# Estimates from a network trained on simulations

formula & method & interface energy [J/m²] \\
\hline
Pd2Si contact to diamond(110) & ML-r2SCAN & 4.64 \\
ZrTe3 on 6H-SiC(000-1) & ML-r2SCAN & 1.49 \\